Surrogate-model predictions

wurtzite AlN (space group P63mc), arsenic substituting for aluminum paired with a sodium interstitial | ML-predicted HSE06 (remark: shallow levels aren't counted) | transition level above valence band (+1/-1): 4.23 eV
4H-SiC, C vacancy paired with interstitial K | surrogate HSE06 (remark: shallow levels aren't counted) | transition level above valence band (0/-1): 2.17 eV